Every entry in this file is a machine-learned estimate of what the listed functional would return, not a calculated or measured result. Some random noise has been added.

In the estimated HSE06 description of a defect pair in Si (Fd-3m) with Fe at an interstitial site next to a single Ge atom replacing Si (remark: all defects neutral), the pairwise binding energy is 0.2 eV.
System: interstitial Sc at an interface site in the Zr5Ge3 (Mn5Si3 type)/Ge(110) stack (remark: an idealized interface); functional: estimated r2SCAN; segregation energy per atom (most stable interface position minus a position inside the semiconductor): -2.16 eV.
The estimated r2SCAN number for the bulk-to-interface segregation energy of W at an interstitial site at the interface of SiGe(001) with an overlayer of Lu (hcp) (remark: an idealized interface) is -1.9 eV.
If estimated r2SCAN is used for substitutional Te placed at the Lu (hcp)-on-Si(111) interface (remark: an idealized interface), the resulting bulk-to-interface transfer energy (dopant energy at the best interface site minus that in the semiconductor) is about -2.1 eV.
Estimated HSE06 vacancy-dopant cluster binding energy (amount by which the neutral cluster lies below all its isolated neutral parts) for the vacancy-dopant cluster Se2Zn2V in Si (Fd-3m): 9.1 eV.
With exchange and correlation described by estimated r2SCAN, the interfacial work of separation for the Mo(110)/X1 oxyorthosilicate-type La2SiO5(-101) boundary decorated with 1.2e15 O atoms per square centimetre (remark: not checked against measurements) is about 0.7 J/m2.
This section concerns the first-neighbour pair formed by P on the O sublattice and a single Au atom replacing Zn in ZnO, whose defect-pair binding energy (all species neutral, positive for attraction) in estimated HSE06 is about 1.7 eV.
The estimated r2SCAN result for the dopant segregation energy of an interface between ScGe and Si(001) containing an interstitial Au atom (remark: an idealized interface) is -2.31 eV.
Here the defect-pair binding energy for a single Fe atom replacing Si and an interstitial F atom on neighbouring sites in silicon (remark: all defects neutral) is given by estimated HSE06 as 0.8 eV.
Estimated r2SCAN | Ru(0001)/CdF2(111) (fluorite structure) with F at a dose of 1.3e15 cm^-2 between film and substrate (remark: not checked against measurements) | relaxed separation work (lower of the values for leaving the impurity on the film or on the substrate) | about 0.1 J/m2
Applied to the Fe interstitial at the interface between Hf and Ge(110) (remark: an idealized interface), estimated r2SCAN gives the interfacial segregation energy (energy at the preferred interface site, taking the semiconductor interior as zero) as -2.4 eV.
